magnesium selenide (MgSe) (space group F-43m, no. 216) by ML-HSE06 with spin-orbit coupling where it matters, averaged at 300 K, over all directions => HSE06 mean hole effective mass mh* 1.25 m0
Ba2ZnNiO2Te2 (space group Pm, no. 6) by ML-r²SCAN+rVV10 => effective mass (holes) 0.86 m0